# Neural-network predictions for real and hypothetical materials

Calculations on Cs2SiZn (P-42c) (temperature: 300) with ML-DFT (r2SCAN) yield a directionally averaged lattice thermal conductivity κl at 300 K for a monoisotopic composition (Peierls–Boltzmann equation, r2SCAN) of 0.5 W m⁻¹ K⁻¹.
With ML-r²SCAN+rVV10 with HSE06 band edges, we obtain for the TiRu(110)/ZnGeAs2(100) interface (remark: this method failed a lab check) an Ec − EF at the interface of 0.7 eV.
With ML-hybrid DFT (HSE06), we obtain for orthorhombic Mo3La2 (Cmce) an estimated bandgap of 0.0 eV.
Calculations on a ScRh3/CdTe(001) Schottky junction with ML-DFT (r2SCAN) yield a specific interface energy γi of 0.3 J m⁻².
Calculations on a-Al0.51Sn0.29Bi0.2O1.645 with ML-r²SCAN+rVV10 (remark: a learned potential made the glass) yield a Young modulus of 115 GPa.
With ML-HSE06+D3, we obtain for TiZr17Se36 (Amm2) a formation energy of -1.5 eV per atom.
Calculations on tetragonal Zn3Zr2Sc (P4/mmm) with ML-DFT (r2SCAN) yield an estimated bandgap of 0.0 eV.
With ML-r²SCAN+rVV10 with HSE06 band edges, we obtain for 1L SnSe supported on PdTe2 (remark: this method failed a lab check) an Ec − EF at the interface of 1.1 eV.
Calculations on La2CoSbO6 (R-3) with ML-r²SCAN+U and HSE06 yield a static dielectric constant κ of 31.
Calculations on the amorphous Nb0.9Hf0.1Te2.45/1L WS2 interface with ML-r²SCAN with hybrid band edges (remark: a learned potential made the glass; this method failed a lab check) yield a CBO (Nb0.9Hf0.1Te2.45 relative to WS2) of 0.9 eV.
Calculations on the ZrSi2(021)/BaWO4(101) interface with ML-r²SCAN+rVV10 (remark: this method failed a lab check) yield a work of separation of 0.5 J m⁻².
With ML-hybrid DFT (HSE06), we obtain for Pr3Sb5O12 (I-43m) an electronic contribution to the dielectric constant of 4.3.